BaYAu<sub>2</sub>Sn (space group I-4m2) was studied in ML-r2SCAN, where its bare intraband plasma frequency ħω_p equals 3.17 eV.
Ag2FeLaO4 (space group P-3m1) (at 300 K) was studied in ML-r²SCAN+U, where its phonon thermal diffusivity D<sub>ph</sub> equals 2.45 mm²/s.